Estimates, from a fitted model

Columns: ML-estimated static permittivity; ML-estimated formation enthalpy [eV atom⁻¹]; ML-estimated thermal conductivity [W/m·K]
ZnMg(SnO3)2 | 12 -2.16 6.6
potassium thulium bromide (K3TmBr6) | 6.2 -2.11 0.8
Be0.05Mg0.95O | 10 -3.12 22
Ce$_{0.15}$Hf$_{0.25}$Zr$_{0.1}$Sn$_{0.25}$Ge$_{0.25}$O$_{2}$ (Pbcn) | 18 -2.85 4.3
Bi$_{0.07}$Y$_{0.93}$VO$_{4}$ | 12 -3.11 7.4
CaKPO$_{4}$ | 9 -3.02 2.4
Te$_{4}$Pb$_{6}$O$_{17}$ | 38 -1.25 1.8
NbTiEuO$_{6}$ | 34 -3.29 2.9
Er2CuO4 | 16 -3.05 6.2
Cs$_{6}$GeIrPb$_{4}$O$_{15}$ | 12 -1.41 1.0
MoCaK$_{2}$I$_{2}$Cl$_{6}$ | 6.6 -1.70 0.71
Cd$_{0.91}$Fe$_{0.09}$S | 10 -0.74 3.3
Ta$_{0.8}$Nb$_{0.2}$AgO$_{3}$ | 320 -2.20 1.9
GdAsS3 | 19 -1.26 1.0
PtK$_{2}$I$_{4}$ | 5.9 -1.06 0.72
SbTe$_{0.2}$Se$_{0.8}$Br (Pnma) | 52 -0.41 0.73
Cu$_{3}$Mn$_{4}$SrO$_{12}$ | 23 -1.76 4.3
B6Ni4O13 | 6.6 -2.23 12
TiAlNbO$_{6}$ | 26 -3.17 3.0
Sr5Nb2V2O15 | 17 -3.11 1.3
GdHC | 16 -0.59 9
ZnGa$_{1.58}$La$_{0.42}$O$_{4}$ | 12 -2.38 4.3
Sr$_{0.99}$Eu$_{0.01}$Fe$_{2}$O$_{4}$ | 16 -2.17 4.2
WZn$_{3}$C$_{3}$SeS$_{10}$ | 7.8 -0.32 1.4